trigonal O15 Sr5 Ta4 (space group P-3m1, no. 164), at 300 K
functional: ML-DFT-r2SCAN
frequency below which phonons contribute 90% of κL: 315 1/cm

trigonal Ca1 O6 Pd1 Te1 (space group P312, no. 149), at 300 K
functional: ML-DFT-r2SCAN
frequency below which phonons contribute 90% of κL: 183 1/cm

trigonal B1 La2 O3 (space group P-3m1, no. 164), at 300 K
functional: ML-r2SCAN+rVV10
frequency below which phonons contribute 90% of κL: 136 1/cm

triclinic Be7 Np3 O28 Se5 Zn21 (space group P-1, no. 2), at 300 K
functional: ML-r2SCAN+rVV10
frequency below which phonons contribute 90% of κL: 123 1/cm